Surrogate-model predictions

δ-NbN(100)/Sn(110) interface | ML-predicted r2SCAN+rVV10 | work of separation 1.22 J/m²
Lu(0001)/HoTe(100) interface | ML-predicted r2SCAN+rVV10 | work of separation 1.77 J/m²
hexagonal MoTe₂(0001)/TbNiSb(110) interface | ML-predicted r2SCAN+rVV10 | work of separation 0.8 J/m²
Fm-3m PtSn2(111) on I41md NbAs(001) | ML-predicted r2SCAN+rVV10 | work of separation 2.69 J/m²